Estimates, from a fitted model

Each compound, then its ML-estimated shear modulus [GPa]
NaPrP4W3O21 = 38.0
Hf3AlCN = 126
In2Mn3Si3O12 = 71
MgNi0.97Co0.03 = 42.1
CsMgF3 = 26.6
Mg3As1.99Se0.01 = 26.1
SrHfGeO5 = 56
As0.1P0.9 = 22.5
MoTaV = 68
Gd2CaTb2O7 = 71
MgCoOP = 68
Cs0.06Li0.94Cl [No. 225] = 18.4
Al2O = 66
V0.7Nb0.3C0.99 [No. 225] = 211
Se2ZnSn = 19.7
Ti3Ir0.52Co0.48 = 36.7
Sr4Nb4NiO15 = 66
K2Mg2PtPbF12 = 23.2
NaAlGe2O6 = 67
Tl2In0.1Ge0.9Se3 = 8.2
Ti6GeGaN4 = 119
P2S0.09O2.91 = 12.0
Mn85Si15 = 77
Al0.8Co6.17Ni0.15W0.88 = 102
Ti6MgSiC4 = 127
Ga8TeSe11 = 20.4
C2Mo5Si = 130
Fe2.071Tb0.7Mn0.203O4 = 54
AgAl5Se8 = 20.7
TaNiMo = 100
Fe0.63Ni0.32Co0.0475B0.0025 = 60
B3Ga = 110